Machine-learning estimates, not calculations

Formula; Functional; Remark; Result
Pm-3m YPd3(100)/Pnma CaH2(001) interface; ML-r²SCAN+rVV10; this method failed a lab check: work of separation; work of separation per unit area 1.8 J/m²
Pnma SrSnO3(010)/Fm-3m MgO(100) interface; ML-r²SCAN+rVV10; -; work of separation per unit area 2.4 J/m²
P21/m HfSe3(001) on P-43m Cu3TaS4(110); ML-r²SCAN+rVV10; -; work of separation per unit area 0.5 J/m²
Pnma PdGe(011)/Fm-3m Cu(111) interface; ML-r²SCAN+rVV10; -; work of separation per unit area 2.4 J/m²
C2/c BiO2(111)/Fm-3m HgF2(111) interface; ML-r²SCAN+rVV10; -; work of separation per unit area 1.3 J/m²
P-6m2 NbN(10-11) on Im-3m Ta(110); ML-r²SCAN+rVV10; -; work of separation per unit area 4.6 J/m²
Cmce Ga(111)/Fm-3m HfN(100) interface; ML-r²SCAN+rVV10; -; work of separation per unit area 1.8 J/m²
Mg(0001)–NiGe(111) interface; ML-r²SCAN+rVV10; this method has passed no lab check, and failed one on pairs that react; interface separation energy 1.8 J/m²
Fm-3m CoSi2(111) on P-6m2 MoC(11-20); ML-r²SCAN+rVV10; -; work of separation per unit area 3.4 J/m²
Hf(0001)–Si-terminated La2SiO5(010) interface; ML-r²SCAN+rVV10; this method failed a lab check: a work of adhesion's change between two substrates; interface separation energy 1.7 J/m²
Fm-3m Pt(100) on Fm-3m KI(110); ML-r²SCAN+rVV10; this method failed a lab check: work of separation; work of separation per unit area 0.9 J/m²
P42/mnm RuO2(101)/Fm-3m RbF(100) interface; ML-r²SCAN+rVV10; this method failed a lab check: work of separation; work of separation per unit area 0.5 J/m²
Cmce CoGe2(201)/P63/mmc Re(10-10) interface; ML-r²SCAN+rVV10; -; work of separation per unit area 3.8 J/m²
Fm-3m NaCl(100) on F-43m BeTe(100); ML-r²SCAN+rVV10; -; work of separation per unit area 0.5 J/m²
Fm-3m Fe3Si(110)/P63/mmc Hf2S(0001) interface; ML-r²SCAN+rVV10; -; work of separation per unit area 3.9 J/m²
Cmcm TiSi2(010) on P6/mmm HfB2(11-20); ML-r²SCAN+rVV10; -; work of separation per unit area 4 J/m²
P63/mmc Li3As(10-10) on F-43m InAs(111)A; ML-r²SCAN+rVV10; -; work of separation per unit area 1 J/m²
P-3m1 Ta2C(01-11)/P-62m Pd2Si(0001) interface; ML-r²SCAN+rVV10; -; work of separation per unit area 3.5 J/m²
Ir(001)–NiSi2(110) interface; ML-r²SCAN+rVV10; this method has passed no lab check, and failed one on pairs that react; interface separation energy 4.9 J/m²
P-62m Pt2Ge(10-11) on Fm-3m ZrC(100); ML-r²SCAN+rVV10; -; work of separation per unit area 3 J/m²
Pm-3m Ca3BiN(100) on Pm-3m BaZrO3(100); ML-r²SCAN+rVV10; -; work of separation per unit area 1.9 J/m²
Fm-3m NbC(100)/Pbcn FeAl3Si2(110) interface; ML-r²SCAN+rVV10; -; work of separation per unit area 2.5 J/m²
R-3m B(10-11)/Cmcm CsCuO(110) interface; ML-r²SCAN+rVV10; -; work of separation per unit area 0.5 J/m²
P42/mnm RuO2(110)/Pnma ZrPtGe(101) interface; ML-r²SCAN+rVV10; -; work of separation per unit area 3.5 J/m²